ML estimates (not simulated directly).

We ran ML-r²SCAN on TaPtGe₂ (P4/nmm, no. 129) and found that its modulus of hydrostatic compression is 181 GPa. We ran ML-r²SCAN on Ni₂Sb₃ (Pnma, no. 62) and found that its modulus of hydrostatic compression is 100 GPa. We ran ML-r²SCAN on Pd₂Au₃In₃ (P-62m, no. 189) and found that its modulus of hydrostatic compression is 120 GPa. We ran ML-r2SCAN+rVV10 on O2MnScTe6 (P21/c) and found that its modulus of hydrostatic compression is 35 GPa.